These calculated values have been blurred a little, so none is exact

Hf0.5Zr0.5O2 in hafnia's polar orthorhombic form, with Hf and Zr in alternate (001) planes, Sr on Hf's site next to W on Hf's site by approximate HSE06 (remark: the host may rearrange around Sr_Hf–W_Hf(+3); the host may rearrange around Sr_Hf–W_Hf(+2)) -> location of ε(+3/+2) above the valence band edge 0.41 eV
bixbyite Y2O3, N_O substitutional defect as a nearest neighbour of the Ge-on-Y substitution by approximate HSE06 (remark: Ge_Y–N_O(+5) may not be converged) -> +5/+4 thermodynamic level (from VBM) 0.39 eV
beta-Si3N4, B on Si's site next to interstitial O by approximate HSE06 (remark: the host may rearrange around B_Si–O_i(-3); B_Si–O_i can rearrange into a lower defect) -> thermodynamic -1/-3 level above the valence band 2.89 eV
4H-SiC, first-neighbour pair formed by Cl occupying one C site and one Al atom in place of a host Si atom by approximate HSE06 -> position of the 0/-1 level above the VBM 2.46 eV
monoclinic ZrO2 in P21/c, Sc on Zr's site next to a vacancy of O by approximate HSE06 -> +1/0 thermodynamic level (from VBM) 3.38 eV
cubic BN, nearest-neighbour configuration of one O atom in place of a host N atom and Be on the B sublattice by approximate HSE06 (remark: at or just beyond a band edge in HSE06) -> thermodynamic charge transition level (0/-2) from the valence band 6.08 eV
diamond cubic Si in Fd-3m, complex of a single S atom replacing Si and Ge occupying one Si site at nearest-neighbour separation by approximate HSE06 -> +1/0 charge-state transition energy above the VBM 1 eV
monoclinic HfO2, F_O-N_O pair by approximate HSE06 (remark: at or just beyond a band edge in HSE06) -> -1/-2 level relative to the VBM 5.66 eV
2H-AlN, interstitial H atom in the first coordination shell of substitutional Ti on the Al site by approximate HSE06 -> ε(0/-1) − E_V 4.2 eV
α-quartz SiO2, C on Si's site next to interstitial O by approximate HSE06 (remark: C_Si–O_i(-2) is lower with its parts further apart) -> 0/-2 ionization level above the VBM 4.76 eV
bixbyite In2O3 in Ia-3, complex of a single F interstitial and an extra F atom between lattice sites at nearest-neighbour separation by approximate HSE06 (remark: F_i–F_i(0) can rearrange into a lower defect; F_i–F_i can rearrange into a lower defect) -> ε(0/-1) referenced to the valence band edge 0.99 eV
zinc-blende GaAs, In substituting for Ga immediately neighbouring the Ga_As substitutional defect by approximate HSE06 -> transition level above valence band (-1/-2) 0.95 eV
alpha-Al2O3 in R-3c, nearest-neighbor pair of titanium replacing an aluminum atom and germanium substituting for aluminum by approximate HSE06 -> energy of the -1/-2 transition above the valence band top 7.06 eV
InGaZnO4 in P2/m, Li_Zn substitution, an ordered alloy by approximate HSE06 -> ε(+1/0) referenced to the valence band edge 0.02 eV
hafnon, HfSiO4, single Ti atom replacing Hf with La substituting for Hf as its nearest neighbour by approximate HSE06 -> E(+1/0) − E_VBM -0.27 eV
hexagonal GaN, complex of Be on the Ga site and a Sc atom occupying a Ga site by approximate HSE06 -> 0/-1 level relative to the VBM 0.31 eV
zircon, ZrSiO4, F_O-N_O pair by approximate HSE06 (remark: F_O–N_O(+5) may not be converged; the host may rearrange around F_O–N_O(+5)) -> ε(+5/+2) − E_V 0.63 eV
tetragonal SrTiO3, H_i-H_i pair by approximate HSE06 (remark: sensitive to the host's soft mode; the perfect host can distort, which the reference lacks; at or just beyond a band edge in HSE06) -> transition level above valence band (+2/0) 3.34 eV
β-Ga2O3 in C2/m, Al_Ga substitution next to Zn at a Ga site by approximate HSE06 -> 0/-1 level relative to the VBM 0.9 eV
wurtzite BeO in P63mc, single Li atom replacing Be and a vacant O site side by side by approximate HSE06 (remark: Li_Be–v_O(-3) is lower with its parts further apart; some electrons of Li_Be–v_O(-4) may be the host's own; Li_Be–v_O(-4) has rearranged away from the named sites; Li_Be–v_O(-4) may not be converged) -> -3/-4 charge-state transition energy above the VBM 9.14 eV
zinc-blende InP in F-43m, Se replacing a P atom paired with Sn substituting for In by approximate HSE06 -> ε(+1/0) above the valence band maximum 0.89 eV
bulk 2H-WS2, carbon atom occupying a sulfur site paired with carbon on the sulfur site by approximate HSE06 -> ε(-1/-2) above the valence band maximum 1.25 eV
zinc-blende SiGe in F-43m, interstitial H atom as a nearest neighbour of a single Ga atom replacing Si, an ordered alloy by approximate HSE06 -> ε(0/-2) − E_V 0.74 eV
rock-salt MgO, nearest-neighbor pair of titanium substituting for magnesium and a gallium atom occupying a magnesium site by approximate HSE06 -> +3/+2 level, VBM-referenced 2.48 eV
rhombohedral perovskite LaAlO3, N substituting for O next to the Mg-on-Al substitution by approximate HSE06 (remark: Mg_Al–N_O(+1) has rearranged away from the named sites; the host may rearrange around Mg_Al–N_O(+1)) -> (+2/+1) level measured from the valence band maximum 1.47 eV